Within ML-DFT-HSE06, a Pd atom occupying a Na lattice site (Pd<sub>Na</sub>) in NaCuTe [P6<sub>3</sub>/mmc] (remark: further charges may be stable) is found to have a trap level E<sub>t</sub> − E<sub>v</sub> (0/-1) of 0.39 eV.

Within ML-DFT-HSE06, a B atom occupying a Ge lattice site (B<sub>Ge</sub>) in GeS (germanium monosulfide) [Pnma] (remark: further charges may be stable) is found to have a trap level E<sub>t</sub> − E<sub>v</sub> (0/-1) of 0.83 eV.

Within ML-r²SCAN+rVV10 with HSE06 band edges, a N atom occupying a Sb lattice site (N<sub>Sb</sub>) in YSbSe<sub>3</sub> [P2<sub>1</sub>/m] (remark: further charges may be stable) is found to have a trap level E<sub>t</sub> − E<sub>v</sub> (0/-1) of 0.52 eV.

An O interstitial (O<sub>i</sub>) in K<sub>28</sub>USi<sub>7</sub>WO<sub>34</sub> [Pc] was studied in ML-r²SCAN with HSE06 band edges (remark: further charges may be stable), where its trap level E<sub>t</sub> − E<sub>v</sub> (0/-1) equals 2.03 eV.

Within ML-r²SCAN+rVV10 with HSE06 band edges, Al vacancy in Al4Sb3As [P-43m] (remark: further charges may be stable) is found to have a trap level E<sub>t</sub> − E<sub>v</sub> (0/-1) of 0.36 eV.

A P atom occupying a Se lattice site (P<sub>Se</sub>) in RbSbSe<sub>2</sub> [C2/c] was studied in ML-r²SCAN+rVV10 with HSE06 band edges (remark: further charges may be stable), where its trap level E<sub>t</sub> − E<sub>v</sub> (0/-1) equals 0.73 eV.

Within ML-DD-RSH-CAM, a Ga atom occupying a Si lattice site (Ga<sub>Si</sub>) in SiS<sub>2</sub> (silicon disulfide) [Ibam] (remark: further charges may be stable) is found to have a trap level E<sub>t</sub> − E<sub>v</sub> (0/-1) of 1.34 eV.

An O atom occupying a P lattice site (O<sub>P</sub>) in MgCdSi<sub>2</sub>P<sub>4</sub> [I-4] was studied in ML-r²SCAN with HSE06 band edges (remark: further charges may be stable), where its trap level E<sub>t</sub> − E<sub>v</sub> (0/-1) equals 1.48 eV.